triclinic HgCr₂(P₂O₇)₂ in P1̄, #2, Cr vacancy (V_Cr) diffusion, ion charge: 3, path: the easiest; ML-r2SCAN+U on a learned potential's paths; activation energy for migration: 3.16 eV
triclinic CaSi₂O₅, Ca vacancy (V_Ca) diffusion, ion charge: 2, path: the easiest; ML-HSE06 on a learned potential's paths; activation energy for migration: 3.18 eV
Gd3SbO7 in C2221, Gd migration by the vacancy mechanism, charge: 3, path: the easiest; ML-r2SCAN on a learned potential's paths; activation energy for migration: 2.55 eV
gamma-Ni, interstitial Ni diffusion, path: the easiest; ML-r2SCAN on a learned potential's paths; activation energy for migration: 0.13 eV
monoclinic Be₃O₄ in P2₁/c, #14, O vacancy (V_O) diffusion, ion charge: -2, path: the easiest; ML-r2SCAN+rVV10 on a learned potential's paths; activation energy for migration: 1.41 eV
cubic Sr₂Sn in Fm3̄m, #225, interstitial Sn diffusion, path: the easiest; ML-r2SCAN on a learned potential's paths; activation energy for migration: 0.87 eV
InGa3As4 in P-43m, Ga migration by the interstitial mechanism, charge: 3, path: the easiest; ML-r2SCAN on a learned potential's paths; activation energy for migration: 0.99 eV
Mg3ZnTe4 in P-43m, Mg migration by the interstitial mechanism, charge: 2, path: the easiest; ML-HSE06 on a learned potential's paths; activation energy for migration: 0.69 eV